# Properties predicted by machine learning for real and hypothetical materials (not simulated directly)

Calculations on C8F10N2OS in P-1 with ML-hybrid DFT (HSE06) yield a predicted band gap of 4.1 eV.
With ML-hybrid DFT (HSE06), we obtain for NdSc(AsO4)2 in I-4m2 (remark: 4f levels left out) a predicted band gap of 5.9 eV.
Calculations on Zn2Sn2As3P in C2 with ML-DD-r2SCANH with spin-orbit coupling yield a predicted band gap of 0.9 eV.
With ML-hybrid DFT (HSE06), we obtain for HfAuSb in P63mc a predicted band gap of 0.0 eV.
Calculations on In5CuAgHg5Se8 in I212121 with ML-hybrid DFT (HSE06) yield a predicted band gap of 0.0 eV.
With ML-G0W0 with spin-orbit coupling, we obtain for Li2CdTiO4 in I-42m a predicted band gap of 5.3 eV.
Calculations on NaPd2Se3 in P-3m1 with ML-hybrid DFT (HSE06) yield a predicted band gap of 1.0 eV.
Calculations on La3In2Se10 in C2/m with ML-hybrid DFT (HSE06) yield a predicted band gap of 0.0 eV.